Machine-learning estimates, not calculations

According to ML-estimated HSE06, C substituting for N directly beside the Be interstitial in wurtzite AlN has a complex binding energy for total charge -1 of 0.35 eV. According to ML-HSE06, the nearest-neighbour configuration of a single Se atom replacing O and substitutional Mg on the Hf site in baddeleyite-type HfO2 (remark: shallow levels aren't counted) has a thermodynamic charge transition level (+6/+4) from the valence band of 0.49 eV. At the ML-HSE06 level, a nearest-neighbor pair of a Cr interstitial and Al substituting for B in bulk hexagonal BN shows a neutral-state association energy of 2.02 eV. At the surrogate HSE06 level, a complex of P occupying one Si site and Au at a site normally held by C at nearest-neighbour separation in 3C-SiC (remark: shallow levels aren't counted) shows a ε(+1/0) measured down from the conduction band edge of 1.43 eV. At the estimated HSE06 level, an extra, interstitial sodium atom beside substitutional sodium on the zinc sublattice in crystalline InGaZnO4, with Ga and Zn ordered in rows (remark: shallow levels aren't counted) shows a location of ε(+1/0) above the valence band edge of 0.11 eV. According to estimated r2SCAN, Lu in interstitial configuration carrying total charge +3 in LaAlO3 (R-3c) (rhombohedral) has a rate-limiting migration barrier of 2.22 eV. According to surrogate HSE06, a nearest-neighbor pair of a zirconium atom occupying a silicon site and an aluminum atom occupying a silicon site in β-Si3N4 has a binding energy (positive if they attract) (Al_Si(-1) + Zr_Si(-2) → Al_Si–Zr_Si(-3)) of -0.94 eV. At the ML-HSE06 level, a nearest-neighbor pair of a Co_i interstitial and a hafnium atom occupying a zinc site in wurtzite ZnO shows a binding energy (positive if they attract) (Hf_Zn(+2) + Co_i(+1) → Hf_Zn–Co_i(+3)) of -1.12 eV. According to ML-predicted HSE06, the In_Ga-V_Ga complex in wurtzite GaN (remark: shallow levels aren't counted) has a thermodynamic charge transition level (-2/-3) from the valence band of 2.25 eV. According to ML-estimated HSE06, a complex of the O monovacancy and the Ca_In substitutional defect at nearest-neighbour separation in bixbyite In2O3 has a fixed-charge binding energy (q = +2) of 0.47 eV. According to ML-HSE06, the first-neighbour pair formed by Cl substituting for O and a single Be atom replacing Ge in rutile GeO2 (remark: shallow levels aren't counted) has a 0/-1 charge-state transition energy above the VBM of 0.94 eV. According to ML-estimated HSE06, interstitial potassium next to a sodium atom at an interstitial site in α-quartz SiO2 (P3221) (remark: shallow levels aren't counted) has a +2/0 transition level relative to the CBM (downward) of 2.65 eV. According to ML-estimated HSE06, Ca on Al's site next to Na on Al's site in α-Al2O3 (remark: shallow levels aren't counted) has a transition level below conduction band (+2/+1) of 7.69 eV. At the ML-HSE06 level, the Be_B-Sn_B complex in zinc-blende BAs shows a binding energy, neutral complex from neutral partners of 2.28 eV. According to ML-predicted HSE06, the 1NN complex of the K_i defect with N at a site normally held by O in tetragonal SrTiO3 has an energy gain upon N_O(+5) + K_i(+1) → N_O–K_i(+6) of 0.01 eV. At the surrogate HSE06 level, a F atom at an interstitial site beside W substituting for Zr in monoclinic ZrO2 (remark: shallow levels aren't counted) shows a E(0/-1) − E_VBM of 3.81 eV. According to ML-predicted HSE06, a complex of a Ta_Ga substitution and a Zn_Ga substitution in zinc-blende GaAs (F-43m) has a Fermi-level-dependent binding energy at the conduction band's bottom of 0.07 eV. According to ML-estimated HSE06, an interstitial F atom adjacent to the Ge interstitial in diamond-cubic Ge has a pair binding energy at total charge -1 of 0.52 eV. At the surrogate HSE06 level, the first-neighbour pair formed by one Be atom in place of a host Ga atom and a single Sb atom replacing Ga in β-Ga2O3 shows an association energy for Be_Ga(-1) + Sb_Ga(+2) → Be_Ga–Sb_Ga(+1) of 1.03 eV. At the ML-estimated HSE06 level, a nearest-neighbor pair of a Mn interstitial and a Cl_i interstitial in cubic Y2O3 (Ia-3) shows a binding energy (attraction positive) for Cl_i(-1) + Mn_i(-1) → Cl_i–Mn_i(-2) of 0.14 eV. According to estimated HSE06, one O atom in an interstitial position and Ag at a site normally held by Zr on neighbouring sites in HfZrO4 (Pc) (an ordered alloy) (remark: shallow levels aren't counted) has a transition level above valence band (-3/-5) of 2.69 eV. According to surrogate r2SCAN, Se_i in charge state 0 in La2O3 (hexagonal) has a migration barrier of 0.8 eV. According to ML-estimated HSE06, Sb on Si's site next to interstitial Cu in silicon has a binding energy (positive if they attract) (between neutral defects) of 0.25 eV. According to ML-HSE06, Te in place of one O atom paired with a vacancy on the O site in rock-salt MgO has a binding energy for Te_O(+2) + v_O(+2) → Te_O–v_O(+4) of -0.19 eV. At the ML-HSE06 level, P on Si's site next to interstitial C in SiGe, ordered as zinc blende (the real alloy is random) (remark: shallow levels aren't counted) shows a transition level above valence band (0/-1) of 0.63 eV. According to ML-estimated HSE06, P on Se's site next to interstitial Cr in bulk 2H-WSe2 has an energy released by the reaction P_Se(-1) + Cr_i(+1) → P_Se–Cr_i(0) of 0.72 eV. According to ML-predicted HSE06, vacancy-mediated Nb_Ga (V_Ga partner) in the -1 charge state in zinc-blende GaP has a kinetic barrier to long-range diffusion of 2.27 eV. According to ML-predicted HSE, F on O's site next to interstitial vanadium (V, which isn't a vacancy) in α-SnO (P4/nmm) (remark: shallow levels aren't counted) has a (2+/3+) CTL above the VBM of 0.25 eV. According to ML-r2SCAN, Au_int [-1] in InP (F-43m) (zinc-blende) has a migration enthalpy of 0.8 eV. At the ML-predicted HSE06 level, H at an interstitial site adjacent to one Cl atom in place of a host Sb atom in zinc-blende GaSb (F-43m) (remark: shallow levels aren't counted) shows a position of the +1/-1 level above the VBM of 0.68 eV. At the ML-estimated HSE06 level, one C atom in an interstitial position paired with substitutional Zn on the C site at nearest-neighbour distance in diamond (C) (remark: shallow levels aren't counted) shows a -1/-2 transition level relative to the CBM (downward) of 1.12 eV. According to ML-predicted r2SCAN, Ti_int, q = 0 in zinc-blende ZnSe has a hopping barrier for long-range diffusion of 1.15 eV.